Surrogate-model predictions

Task: estimate the ML-estimated r2SCAN+rVV10 result for R-3c LaCuO3(11-20) on Ama2 Sr2GeSe4(100) (remark: this method failed a lab check: work of separation).
Answer: work of separation 0.7 J/m²

Task: estimate the ML-estimated r2SCAN+rVV10 result for hexagonal AuSn (10-11) deposited on orthorhombic Rh$_2$S$_3$ (100) (remark: this method failed a lab check: work of separation).
Answer: work of separation 1.4 J/m²

Q: What does ML-estimated r2SCAN+rVV10 give for orthorhombic Ni$_2$Si (001) deposited on hexagonal Pd$_2$Ge (11-21)?
A: The work of separation is 3 J/m².

Task: estimate the ML-estimated r2SCAN+rVV10 result for cubic MgPd (100) deposited on tetragonal BiOF (001) (remark: this method failed a lab check: work of separation).
Answer: work of separation 1 J/m²

Q: What does ML-estimated r2SCAN+rVV10 give for orthorhombic GeAsSe (001) deposited on cubic Sr$_3$BiN (100)?
A: The work of separation is 1.1 J/m².

Task: estimate the ML-estimated r2SCAN+rVV10 result for P63/mmc RhTe(10-11) on P63/mmc Ta2AlC(0001).
Answer: work of separation 3.9 J/m²

Q: What does ML-estimated r2SCAN+rVV10 give for I-42d CuGaSe2(110) on P-4m2 AlGaAs2(100) [zincblende (110)]?
A: The work of separation is 1.5 J/m².

Q: What does ML-estimated r2SCAN+rVV10 give for orthorhombic SrNbO$_3$ (010) deposited on hexagonal Dy (10-10)?
A: The work of separation is 2.7 J/m².